{"formula": "amorphous La69Mg21Sr10 oxynitride with 6% N", "xc": "ML-r²SCAN with HSE06's shift", "remark": "a learned potential made the glass; this method failed a lab check", "predicted E_Tauc [eV]": 3.52}
{"formula": "amorphous B61Al20Ni19 oxide", "xc": "ML-r²SCAN with HSE06's shift", "remark": "a learned potential made the glass; this method failed a lab check", "predicted E_Tauc [eV]": 5.31}
{"formula": "non-crystalline 67Al2O3–26Nb2O5–7La2O3 (mol%)", "xc": "ML-r²SCAN with HSE06's shift", "remark": "a learned potential made the glass; this method failed a lab check", "predicted E_Tauc [eV]": 4.51}
{"formula": "non-crystalline Ge26S55In19", "xc": "ML-r²SCAN with HSE06's shift", "remark": "a learned potential made the glass; this method failed a lab check", "predicted E_Tauc [eV]": 1.54}
{"formula": "non-crystalline Ti0.88B0.12O0.262N1.118", "xc": "ML-r²SCAN with HSE06's shift", "remark": "a learned potential made the glass; this method failed a lab check", "predicted E_Tauc [eV]": 2.80}
{"formula": "non-crystalline 54.9BaO–22P2O5–23.2SiO2 (mol%)", "xc": "ML-r²SCAN with HSE06's shift", "remark": "a learned potential made the glass; this method failed a lab check", "predicted E_Tauc [eV]": 6.34}
{"formula": "non-crystalline Hf0.48Zn0.34Zr0.18O0.68N0.653", "xc": "ML-r²SCAN with HSE06's shift", "remark": "a learned potential made the glass; this method failed a lab check", "predicted E_Tauc [eV]": 3.08}
{"formula": "amorphous Cu73Si27 oxynitride with 49% N", "xc": "ML-r²SCAN with HSE06's shift", "remark": "a learned potential made the glass; this method failed a lab check", "predicted E_Tauc [eV]": 2.94}
{"formula": "amorphous Se71Zr16Nb13 oxide", "xc": "ML-r²SCAN with HSE06's shift", "remark": "a learned potential made the glass; this method failed a lab check", "predicted E_Tauc [eV]": 4.20}
{"formula": "amorphous Si58Se42", "xc": "ML-r²SCAN with HSE06's shift", "remark": "a learned potential made the glass; this method failed a lab check", "predicted E_Tauc [eV]": 1.79}
{"formula": "non-crystalline P0.52Al0.35Si0.13O0.936N0.766", "xc": "ML-r²SCAN with HSE06's shift", "remark": "a learned potential made the glass; this method failed a lab check", "predicted E_Tauc [eV]": 5.32}
{"formula": "amorphous Si83Y12Al5 oxynitride with 19% N", "xc": "ML-r²SCAN with HSE06's shift", "remark": "a learned potential made the glass; this method failed a lab check", "predicted E_Tauc [eV]": 5.52}
{"formula": "non-crystalline 42.9HfO2–31.9GeO2–9.9Nb2O5–15.4SiO2 (mol%)", "xc": "ML-r²SCAN with HSE06's shift", "remark": "a learned potential made the glass; this method failed a lab check", "predicted E_Tauc [eV]": 4.65}
{"formula": "non-crystalline 62.7SiO2–18.3Lu2O3–18.9CaO (mol%)", "xc": "ML-r²SCAN with HSE06's shift", "remark": "a learned potential made the glass; this method failed a lab check", "predicted E_Tauc [eV]": 6.24}
{"formula": "non-crystalline 60Ta2O5–26Al2O3–14Sc2O3 (mol%)", "xc": "ML-r²SCAN with HSE06's shift", "remark": "a learned potential made the glass; this method failed a lab check", "predicted E_Tauc [eV]": 4.84}
{"formula": "non-crystalline Ge28In16Te50S6", "xc": "ML-r²SCAN with HSE06's shift", "remark": "a learned potential made the glass; this method failed a lab check", "predicted E_Tauc [eV]": 0.54}
{"formula": "amorphous La62Ta38 oxynitride with 38% N", "xc": "ML-r²SCAN with HSE06's shift", "remark": "a learned potential made the glass; this method failed a lab check", "predicted E_Tauc [eV]": 3.46}
{"formula": "non-crystalline Ti0.54Ca0.28B0.18O0.502N0.752", "xc": "ML-r²SCAN with HSE06's shift", "remark": "a learned potential made the glass; this method failed a lab check", "predicted E_Tauc [eV]": 3.09}
{"formula": "amorphous Cu89Sc11 oxide", "xc": "ML-r²SCAN with HSE06's shift", "remark": "a learned potential made the glass; this method failed a lab check", "predicted E_Tauc [eV]": 3.29}
{"formula": "non-crystalline Zn7Se93", "xc": "ML-r²SCAN with HSE06's shift", "remark": "a learned potential made the glass; this method failed a lab check", "predicted E_Tauc [eV]": 1.41}
{"formula": "non-crystalline 38.9Al2O3–61.1GeO2 (mol%)", "xc": "ML-r²SCAN with HSE06's shift", "remark": "a learned potential made the glass; this method failed a lab check", "predicted E_Tauc [eV]": 4.56}
{"formula": "amorphous Zr39Ti33Mg17Hf11 oxide", "xc": "ML-r²SCAN with HSE06's shift", "remark": "a learned potential made the glass; this method failed a lab check", "predicted E_Tauc [eV]": 4.39}
{"formula": "amorphous Nb59Lu14W15Al12 oxide", "xc": "ML-r²SCAN with HSE06's shift", "remark": "a learned potential made the glass; this method failed a lab check", "predicted E_Tauc [eV]": 4.20}
{"formula": "non-crystalline 60.2ZrO2–28SiO2–7.5Al2O3–4.3HfO2 (mol%)", "xc": "ML-r²SCAN with HSE06's shift", "remark": "a learned potential made the glass; this method failed a lab check", "predicted E_Tauc [eV]": 5.40}
{"formula": "non-crystalline Hf0.72Al0.28O1.07N0.527", "xc": "ML-r²SCAN with HSE06's shift", "remark": "a learned potential made the glass; this method failed a lab check", "predicted E_Tauc [eV]": 3.76}
{"formula": "non-crystalline Si0.78Y0.22O0.72N0.78", "xc": "ML-r²SCAN with HSE06's shift", "remark": "a learned potential made the glass; this method failed a lab check", "predicted E_Tauc [eV]": 4.68}
{"formula": "non-crystalline Ge25Sb27S43Mg5", "xc": "ML-r²SCAN with HSE06's shift", "remark": "a learned potential made the glass; this method failed a lab check", "predicted E_Tauc [eV]": 0.88}
{"formula": "non-crystalline Ge38Te52Se10", "xc": "ML-r²SCAN with HSE06's shift", "remark": "a learned potential made the glass; this method failed a lab check", "predicted E_Tauc [eV]": 0.50}
{"formula": "amorphous Ta73Ba27 oxide", "xc": "ML-r²SCAN with HSE06's shift", "remark": "a learned potential made the glass; this method failed a lab check", "predicted E_Tauc [eV]": 4.89}
{"formula": "amorphous Al83Hf17 oxide", "xc": "ML-r²SCAN with HSE06's shift", "remark": "a learned potential made the glass; this method failed a lab check", "predicted E_Tauc [eV]": 5.94}
{"formula": "amorphous Si87Li13 oxide", "xc": "ML-r²SCAN with HSE06's shift", "remark": "a learned potential made the glass; this method failed a lab check", "predicted E_Tauc [eV]": 7.49}
{"formula": "non-crystalline Mg0.96Sr0.04O0.575N0.283", "xc": "ML-r²SCAN with HSE06's shift", "remark": "a learned potential made the glass; this method failed a lab check", "predicted E_Tauc [eV]": 2.62}